Machine-learning estimates for real and hypothetical materials:

ML-r²SCAN predicts that Li in Cu at 650 K has a free energy change per solute atom on segregation from the bulk to grain boundaries of -0.2 eV. ML-r²SCAN predicts that Zr in Ta at 450 K has a free energy change per solute atom on segregation from the bulk to grain boundaries of -0.5 eV. ML-r²SCAN predicts that C in Ni at 500 K has a free energy change per solute atom on segregation from the bulk to grain boundaries of -0.8 eV. ML-r²SCAN gives a solid solution of magnesium in silver at a temperature of 800 K a free energy change per solute atom on segregation from the bulk to grain boundaries of -0.1 eV. ML-r²SCAN predicts that a solid solution of sulfur in aluminum at a temperature of 550 K has a free energy change per solute atom on segregation from the bulk to grain boundaries of -1.1 eV. ML-r²SCAN gives a solid solution of nitrogen in rhodium at a temperature of 800 K a free energy change per solute atom on segregation from the bulk to grain boundaries of -0.9 eV. ML-r²SCAN gives Br in Al at 650 K a free energy change per solute atom on segregation from the bulk to grain boundaries of -1.6 eV. ML-r²SCAN gives a solid solution of zirconium in nickel at a temperature of 700 K a free energy change per solute atom on segregation from the bulk to grain boundaries of -1.1 eV.